crystal & symmetry & case & method & remark & VBM depth below vacuum [eV] \\
\hline
trigonal YSi₂N₃(11-23) surface & P-31m & from the bulk band edges & ML-DFT-r2SCAN & - & 4.19 \\
orthorhombic calcium azide (Ca(N₃)₂) & Fddd & (010)-oriented surface, from the bulk band edges & ML-DFT-r2SCAN & - & 6.49 \\
tetragonal BiZnLaO(102) surface & P4/nmm & from the bulk band edges & ML-DFT-HSE06 & - & 3.58 \\
tetragonal holmium thiophosphate (HoPS₄) & I4₁/acd & (100)-oriented surface, from the bulk band edges & ML-DFT-HSE06 & 4f levels left out & 6.96 \\
cubic titanium(IV) nitride (Ti₃N₄) & I-43d & (211)-oriented surface, from the bulk band edges & ML-DFT-r2SCAN & - & 4.27 \\
K2Zn(NH2)4 & P-1 & (001) surface, from the bulk band edges & ML-DFT-HSE06 & - & 4.77 \\
tetragonal HfBe₂F₈(101) surface & I4₁/acd & from the bulk band edges & ML-DFT-HSE06 & - & 11.86 \\
orthorhombic Sn₂Ga₂O₅(010) surface & Ccc2 & from the bulk band edges & ML-DFT-r2SCAN & - & 5.91 \\
Ba3MgSi2O8 & Fd-3 & (111) surface, from the bulk band edges & ML-DFT-r2SCAN & - & 4.27 \\
monoclinic scandium niobate (ScNbO₄) & C2/c & (110)-oriented surface, from the bulk band edges & ML-DFT-HSE06 & - & 7.01 \\
MgAl2O(BO3)2 & R32 & (01-12) surface, from the bulk band edges & ML-DFT-HSE06 & - & 8.74 \\
orthorhombic CdRaSiS₄(110) surface & Ama2 & from the bulk band edges & ML-DFT-HSE06 & - & 6.83 \\